Estimates for ideal, clean interfaces

crystal  method  remark  work of separation [J/m²]
ZrW2(110) (Fd-3m) on top of V3Ge(110) (Pm-3n)  ML-predicted r2SCAN+rVV10  -  5.9
YB-terminated YB2(11−21) with a Sb(0001) overlayer  ML-predicted r2SCAN+rVV10  this method has passed no lab check, and failed one on pairs that react  0.9
Ti2C(110) (Fd-3m) on top of VTc(100) (Pm-3m)  ML-predicted r2SCAN+rVV10  -  5
P6/mmm BaAg5(0001) on P6/mmm ThNi2(0001)  ML-predicted r2SCAN+rVV10  -  2.6